Rough figures, taken from calculations and perturbed at random

The Al-P pair (Al<sub>Ga</sub>–P<sub>N</sub>) in GaN was studied in approximate HSE06, where its trap level E<sub>t</sub> − E<sub>v</sub> (1+/0) equals 0.43 eV.
Within approximate HSE06, the Zr-Zr pair (Zr<sub>Sc</sub>–Zr<sub>Sc</sub>) in bixbyite Sc<sub>2</sub>O<sub>3</sub> is found to have a trap level E<sub>t</sub> − E<sub>v</sub> (1-/2-) of 5.16 eV.
N on Ge's site next to Si on Ge's site in diamond-cubic Ge in Fd-3m was studied in approximate HSE06, where its trap level E<sub>t</sub> − E<sub>v</sub> (1+/0) equals 0.32 eV.
Within approximate HSE06, Hf on Si's site next to Mg on Si's site in beta-Si3N4 in P63/m (remark: the host may rearrange around Hf_Si–Mg_Si(+1)) is found to have a trap level E<sub>t</sub> − E<sub>v</sub> (1+/0) of 0 eV.
N on O's site next to interstitial H in bixbyite In2O3 in Ia-3 was studied in approximate HSE06, where its trap level E<sub>t</sub> − E<sub>v</sub> (3+/0) equals 0.98 eV.
The B-N pair (B<sub>Si</sub>–N<sub>O</sub>) in sinoite (Si<sub>2</sub>N<sub>2</sub>O) was studied in approximate HSE06, where its trap level E<sub>t</sub> − E<sub>v</sub> (1-/2-) equals 3.82 eV.
Within approximate HSE06, the Sc-Sn pair (Sc<sub>Hf</sub>–Sn<sub>Hf</sub>) in m-HfO<sub>2</sub> is found to have a trap level E<sub>t</sub> − E<sub>v</sub> (2+/0) of 0.22 eV.
Mg-site Na (Na<sub>Mg</sub>) in MgO was studied in approximate HSE06, where its trap level E<sub>t</sub> − E<sub>v</sub> (0/1-) equals 0.16 eV.